# Values estimated by a neural network for known or invented materials

With ML-r2SCAN, we obtain for Al6PC3 (P21/m) a states at the Fermi level of 0.12 per eV per atom.
Calculations on intermetallic Y5Pd4Cu (P4/mmm) with ML-r2SCAN yield a states at the Fermi level of 0.61 per eV per atom.
Calculations on Ca2Pd2Ru3 (C2/m) with ML-r2SCAN yield a states at the Fermi level of 0.60 per eV per atom.
Calculations on intermetallic Zr2ZnAl2 (P4/mbm) with ML-r2SCAN yield a states at the Fermi level of 0.26 per eV per atom.
With ML-r2SCAN, we obtain for intermetallic Zr3SnAl3 (C2/m) a states at the Fermi level of 0.42 per eV per atom.
With ML-r2SCAN, we obtain for intermetallic W2CuAl2 (R-3m) a states at the Fermi level of 0.36 per eV per atom.
Calculations on intermetallic LaCuAl (P213) with ML-r2SCAN yield a states at the Fermi level of 0.62 per eV per atom.
With ML-r2SCAN, we obtain for yttrium gallium hafnium nitride (YGa2HfN4) (P2/m) a states at the Fermi level of 0.12 per eV per atom.
With ML-r2SCAN, we obtain for BaVSe3 (C2221) a states at the Fermi level of 0.29 per eV per atom.
Calculations on titanium nitride (Ti6N) (P-31m) with ML-r2SCAN yield a states at the Fermi level of 0.8 per eV per atom.
With ML-r2SCAN, we obtain for YSc3Ga4Ni8Ge4 (P4/nmm) a states at the Fermi level of 0.59 per eV per atom.
With ML-r2SCAN, we obtain for intermetallic Zr2VRu3 (P63/mmc) a states at the Fermi level of 0.8 per eV per atom.